Surrogate-model predictions

According to ML-estimated r2SCAN+rVV10, the cubic NiMnSb(110)/cubic CdSe(110) interface (remark: this method failed a lab check: work of separation) has a work of separation (WoS) of 1.3 J/m².
At the ML-estimated r2SCAN+rVV10 level, the tetragonal BaHI(001)/cubic ScPtSb(110) interface shows a work of separation (WoS) of 0.3 J/m².